Surrogate-model predictions for real and hypothetical materials (not simulated directly):

ordered Hf₀.₇₅Zr₀.₂₅N (011̄8) surface in R3̄m, no. 166 / ML-BEEF-vdW, on RPBE's structures / S adsorption energy (BEEF-vdW): -2.00 eV
ErHg₄Ir₂VZr₃ in Im3̄m, no. 229 / ML-r2SCAN (remark: 4f levels left out) / predicted band gap: 0.00 eV
Cs₂O₂Pb in P1̄, no. 2, strontium-for-lead substitution (Sr_Pb) / an ML model of the study of a defect (r2SCAN+rVV10, against HSE06's band edges, with one trapped carrier's self-interaction removed) (remark: further charges may be stable) / defect formation energy for a midgap Fermi level, minimized over the allowed atomic chemical potentials: 0.77 eV
Hf₆MgN₂Re₄ in P2/m, no. 10 / ML-r2SCAN / bulk modulus B: 195 GPa